Read every value below as a machine-learned estimate of what the stated method would give, not as a calculation or measurement. Some random noise has been added.

In the surrogate r²SCAN description of an extra silver atom between lattice sites in the interfacial region of YPb₂/Si(001) (remark: an idealized interface), the dopant segregation energy is -2.1 eV.
The table lists the surrogate r²SCAN best-site segregation energy for manganese at an interstitial site at the buried interface of Sb-covered Si(001) (remark: an idealized interface) as -0.4 eV.
Checked the surrogate r²SCAN interfacial dopant segregation energy for substitutional zinc on the Si site at the junction of V₃Si (A15) and SiGe(110) (remark: an idealized interface) and got -0.67 eV.
As for niobium at an interstitial site placed at the TaAl₃-on-Si(001) interface (remark: an idealized interface), the interface segregation energy (referenced to the dopant inside the semiconductor, negative if the best interface site attracts it) with surrogate r²SCAN comes out at -2.3 eV.
Based on surrogate r²SCAN, the segregation energy (best interface site versus semiconductor bulk, negative values favour pile-up) for one molybdenum atom in an interstitial position at the interface of Si(001) with an overlayer of VGe₂ (remark: an idealized interface) is estimated at -1.7 eV.
The entry for an extra oxygen atom between lattice sites at an interface site in the TiRh₃ (relaxed from COD 1537861)/SiGe(110) stack (remark: an idealized interface) records the surrogate r²SCAN interface segregation energy (referenced to the dopant inside the semiconductor, negative if the best interface site attracts it) as -0.41 eV.
Property: segregation energy (negative when the best interface site is more stable than a site inside the semiconductor); system: arsenic on the Si sublattice in the interfacial region of SrSi/SiGe(110) (remark: an idealized interface); surrogate r²SCAN value: about -1.6 eV.
The short answer is that the surrogate r²SCAN best-site segregation energy for boron on the Si sublattice at the SiGe(001) face beneath a layer of Tm (hcp) (remark: an idealized interface) is about -0.8 eV.
The surrogate r²SCAN result for the best-site segregation energy (interface minus semiconductor interior) of LaPd₃ on Si(001) with the Pt_i defect at the interface (remark: an idealized interface) is about -2.63 eV.
According to surrogate r²SCAN, the segregation energy (energy change on moving the dopant from inside the semiconductor to its most stable interface site) for a substitutional tin atom at the boundary between Si(111) and a film of CuAl (relaxed from COD 9017528) (remark: an idealized interface) equals -0.3 eV.
The surrogate r²SCAN functional places the dopant segregation energy (best interface site relative to the semiconductor interior, negative if the interface is preferred) for the amorphous SiₓGe₁₋ₓO₂ (x = 0.7)/Si(001) interface with a single gallium atom replacing Si (remark: an idealized interface; a learned potential made the glass) at -0.9 eV.
Evaluating the segregation energy per dopant atom for the Zn_Si substitutional defect in the interfacial region of Ti₃Cu₄ (relaxed from COD 1525233)/Si(110) (remark: an idealized interface) with surrogate r²SCAN gives -1.6 eV.
For interstitial manganese at the interface of Si₃Ge(001) with an overlayer of amorphous Y₂Zr₂O₇ (remark: an idealized interface; a learned potential made the glass), surrogate r²SCAN gives the segregation energy (energy change on moving the dopant from inside the semiconductor to its most stable interface site) as 0.4 eV.
The surrogate r²SCAN result for the segregation energy (dopant energy at the best interface site minus that inside the semiconductor) of the Ta_i defect at the interface between Mo₂C (ζ-Fe2N type) and SiGe(001) (remark: an idealized interface) is -3.45 eV.
Based on surrogate r²SCAN, the interface segregation energy (referenced to the dopant inside the semiconductor, negative if the best interface site attracts it) for sodium at an interstitial site at the Sc/SiGe(001) interface (remark: an idealized interface) is estimated at -0.9 eV.
